Machine-learning estimates, not calculations

ML-predicted HSE06 run on cubic diamond (C), S in place of one C atom next to an extra, interstitial Li atom finished: charge-conserving binding energy for S_C(0) + Li_i(+1) → S_C–Li_i(+1) = 1.78 eV
ML-predicted HSE06 run on silicon, extra, interstitial Fe atom next to a Si_i interstitial finished: binding energy (positive if they attract) (Fermi level at the conduction band's bottom) = 1.55 eV
ML-estimated HSE06 run on zinc-blende GaAs [F-43m], Ti in place of one Ga atom next to an extra, interstitial F atom finished: neutral complex dissociation energy = 1.23 eV
ML-HSE06 run on monoclinic HfO2 [P21/c], nearest-neighbour pair of Sc substituting for Hf and a single N interstitial (remark: shallow levels aren't counted) finished: ε(+1/0) referenced to the valence band edge = 2.31 eV
ML-predicted HSE06 run on wurtzite AlN [P63mc], one Mn atom in place of a host Al atom next to Mn substituting for Al (remark: shallow levels aren't counted) finished: thermodynamic charge transition level (+1/0) from the valence band = 1.24 eV
ML-estimated HSE06 run on InGaZnO4 [P2/m], complex of substitutional Ba on the In sublattice and Ca substituting for In, an ordered alloy finished: fixed-charge binding energy (q = -1) = 0.22 eV
ML-HSE06 run on In0.5Ga0.5As, with In and Ga in alternate (001) planes (the real alloy is mostly random), 1NN complex of the As_In substitutional defect with one Mg atom in place of a host In atom finished: binding energy in the neutral charge state = 0.92 eV
ML-estimated HSE06 run on GaN [P63mc], interstitial Br atoms carrying total charge +3, wurtzite finished: migration barrier = 1.55 eV